Within ML-r2SCAN+rVV10, quasi-harmonic to first order, K2GeSe3 (P4332) is found to have a r²SCAN orientation-averaged coefficient of linear thermal expansion at 300 K of 27.1 ×10⁻⁶ K⁻¹. Y6AlSi2 (P-62m) was studied in ML-DFT-r2SCAN, where its αV/3 at 300 K equals 10.2 ×10⁻⁶ K⁻¹. intermetallic V2Sn (I4/mmm, No. 139) was studied in ML-r2SCAN, quasi-harmonic to first order, where its r²SCAN orientation-averaged coefficient of linear thermal expansion at 300 K equals 10.9 ×10⁻⁶ K⁻¹. Within ML-r2SCAN, quasi-harmonic to first order, the barium strontium manganese silicide BaSrMn4Si4 (Cm, No. 8) is found to have a r²SCAN orientation-averaged coefficient of linear thermal expansion at 300 K of 13.4 ×10⁻⁶ K⁻¹. Within ML-DFT-r2SCAN, BaNbMoPbW2 (F-43m, No. 216) is found to have an αV/3 at 300 K of 8.2 ×10⁻⁶ K⁻¹. Within ML-DFT-r2SCAN, the vanadium silicide V2Si (C2/c, No. 15) is found to have an αV/3 at 300 K of 7.2 ×10⁻⁶ K⁻¹. Mg2PSe (Cmmm, No. 65) was studied in ML-DFT-r2SCAN, where its αV/3 at 300 K equals 13.9 ×10⁻⁶ K⁻¹. the terbium titanium vanadium nitride TbTiVN4 (P4/nmm, No. 129) was studied in ML-r2SCAN, quasi-harmonic to first order, where its r²SCAN orientation-averaged coefficient of linear thermal expansion at 300 K equals 7.0 ×10⁻⁶ K⁻¹. Within ML-r2SCAN, quasi-harmonic to first order, intermetallic Nb15AlTc7Pt3 (Cmmm, No. 65) is found to have a r²SCAN orientation-averaged coefficient of linear thermal expansion at 300 K of 6.4 ×10⁻⁶ K⁻¹. Na3AsS4 (I-43m) was studied in ML-r2SCAN+rVV10, quasi-harmonic to first order, where its r²SCAN orientation-averaged coefficient of linear thermal expansion at 300 K equals 30.3 ×10⁻⁶ K⁻¹. SrZn3Se3S (P21) was studied in ML-r2SCAN, quasi-harmonic to first order, where its r²SCAN orientation-averaged coefficient of linear thermal expansion at 300 K equals 11.2 ×10⁻⁶ K⁻¹. the yttrium hafnium phosphide Y2HfP3 (I4/mmm, No. 139) was studied in ML-r2SCAN, quasi-harmonic to first order, where its r²SCAN orientation-averaged coefficient of linear thermal expansion at 300 K equals 9.0 ×10⁻⁶ K⁻¹.